compound; symmetry; system; theory; remark; result
AsBeCaP; P21/m; -; ML-DFT-HSE06; -; estimated energy band gap 0.17 eV
AcGa3; R-3m; (10-14)-oriented surface; ML-r2SCAN+rVV10; -; surface energy per unit area 1.02 J m⁻²
PaAg3Ru4; P4/mmm; -; ML-DFT-r2SCAN; -; ΔHf 0.04 eV per atom
barium dioxide; P3121; -; ML-DFT-r2SCAN; -; average linear thermal expansivity at room temperature 18.1 ppm/K
Mg2Ti2O7; Fd-3m; -; ML-DFT-r2SCAN; -; average linear thermal expansivity at room temperature 13.0 ppm/K
KNa6Co17TeO36; C2; -; ML-r2SCAN+U; -; mh* 10.1 m_e
BCrMo; Pmma; (111)-oriented surface; ML-DFT-r2SCAN; -; E_vac − EF 4.37 eV
BiPd2Sm; P63/mmc; (10-13)-oriented surface; ML-DFT-r2SCAN; -; E_vac − EF 3.70 eV
amorphous Hf75Ti20Zr5 oxide; -; -; ML-r2SCAN with HSE06's shift; "a learned potential made the glass; this method failed a lab check"; estimated Tauc optical gap 4.33 eV
B3CuInLu2S10; P21/c; -; ML-DFT-r2SCAN; -; mh* 4.3 m_e
O8SiZr3; I-42m; Nb incorporated on the Zr sublattice (Nb_{Zr}); ML-DD-RSH-CAM; further charges may be stable; (+/0) defect level above the top of the valence band 4.19 eV
As2In2ORb2; C2/m; -; ML-r2SCAN+rVV10; -; electron band mass 0.203 m_e